Rough figures, taken from calculations and perturbed at random

approximate HSE06 predicts that O-vacancy-assisted migration of O-site C in O3SrTi (space group #140) (tetragonal, charge state 0) has a migration barrier in all three dimensions of 1.52 eV.

approximate r2SCAN gives Ta-vacancy-assisted migration of Ta-site Ge in CTa (space group #225) (rock-salt) (remark: The lowest form has the vacancy as far from the guest as the definition allows, so they may repel, and be kept together only by the definition) a migration barrier in all three dimensions of 4.58 eV.

approximate r2SCAN gives migration of the Sb interstitial in ordered Si0.5Ge0.5 (space group #216) (ordered zinc-blende, charge state -1) an E_mig within the (1 -1 -1) plane of 1.16 eV.

approximate r2SCAN predicts that migration of the Al interstitial in O2Sn (space group #136) (rutile, charge state +3) has a migration barrier Em in the [0 0 1] direction of 0.01 eV.